Estimated by a model fitted to DFT

We ran ML-estimated r2SCAN+rVV10 on the Al3Sc (111)/N-terminated ε-Fe2N-type Ta2N (11−21) interface (remark: this method has passed no lab check, and failed one on pairs that react) and found that its work of separation is 2.4 J/m2.
We ran ML-estimated r2SCAN+rVV10 on ThO2 (110) [Fm-3m]/GaAs (100) [F-43m] and found that its work of separation is 1.2 J/m2.
We ran ML-estimated r2SCAN+rVV10 on Im-3m K(110) on I41/amd ScVO4(101) (remark: this method failed a lab check: work of separation) and found that its work of separation is 1.1 J/m2.
We ran ML-estimated r2SCAN+rVV10 on YbSi2 (10-11) [P6/mmm]/AgI (110) [F-43m] (remark: this method failed a lab check: work of separation) and found that its work of separation is 0.7 J/m2.
We ran ML-estimated r2SCAN+rVV10 on YIr2 (111) [Fd-3m]/NbRh3 (100) [Pm-3m] and found that its work of separation is 4.1 J/m2.
When MoS2 (0001) [P63/mmc]/AlN (11-20) [P63mc] is calculated with ML-estimated r2SCAN+rVV10, the work of separation is 0.4 J/m2.
When P63/mmc AlTi4N3(0001) on P63/mmc MoTe2(0001) is calculated with ML-estimated r2SCAN+rVV10 (remark: this method failed a lab check: work of separation), the work of separation is 1.9 J/m2.
When ZnSe (110) [F-43m]/Sr3Ti2O7 (001) [I4/mmm] is calculated with ML-estimated r2SCAN+rVV10, the work of separation is 0.6 J/m2.
When Ba3SiO5 (001) [I4/mcm]/CdO (100) [Fm-3m] is calculated with ML-estimated r2SCAN+rVV10, the work of separation is 0.7 J/m2.
When I41/amd YSi2(001) on Pm-3m TlCl(100) is calculated with ML-estimated r2SCAN+rVV10 (remark: this method failed a lab check: work of separation), the work of separation is 0.4 J/m2.
We ran ML-estimated r2SCAN+rVV10 on Ba3GeO (010) [Pnma]/NaInS2 (10-14) [R-3m] and found that its work of separation is 0.7 J/m2.
When LaPd3 (100) [Pm-3m]/LiPd (0001) [P-6m2] is calculated with ML-estimated r2SCAN+rVV10, the work of separation is 2.8 J/m2.
When GeS (100) [Pnma]/Bi12GeO20 (110) [I23] is calculated with ML-estimated r2SCAN+rVV10, the work of separation is 0.4 J/m2.
We ran ML-estimated r2SCAN+rVV10 on NdB6 (111) [Pm-3m]/Co (0001) [P63/mmc] and found that its work of separation is 3 J/m2.
We ran ML-estimated r2SCAN+rVV10 on LaRh (001) [Cmcm]/LiI (100) [Fm-3m] (remark: this method failed a lab check: work of separation) and found that its work of separation is 0.6 J/m2.
We ran ML-estimated r2SCAN+rVV10 on C2/c BiVO4(010) on P-421m BaSe3(001) and found that its work of separation is 0.5 J/m2.
We ran ML-estimated r2SCAN+rVV10 on Hf3AlN (001) [Cmcm]/Pd4S (100) [P-421c] and found that its work of separation is 4.7 J/m2.
We ran ML-estimated r2SCAN+rVV10 on TeO2 (110) [P41212]/SmSI (0001) [R-3m] and found that its work of separation is 0.2 J/m2.
We ran ML-estimated r2SCAN+rVV10 on RbO (013) [Immm]/LiH (100) [Fm-3m] and found that its work of separation is 0.2 J/m2.
When YSi2 (10-10) [P6/mmm]/SrS2 (001) [I4/mcm] is calculated with ML-estimated r2SCAN+rVV10 (remark: this method failed a lab check: work of separation), the work of separation is 1.4 J/m2.
When AuZn (100) [Pm-3m]/YInO3 (10-10) [P63cm] is calculated with ML-estimated r2SCAN+rVV10 (remark: this method failed a lab check: work of separation), the work of separation is 1.7 J/m2.
When P4/mmm PdHg(110) on Cmce Ga(111) is calculated with ML-estimated r2SCAN+rVV10, the work of separation is 2 J/m2.
When I4/mmm NbPd3(112) on Fm-3m Au(100) is calculated with ML-estimated r2SCAN+rVV10, the work of separation is 3.1 J/m2.
We ran ML-estimated r2SCAN+rVV10 on BeSiN2 (100) [Pna21]/RbAlF4 (111) [P4/mbm] and found that its work of separation is 1.1 J/m2.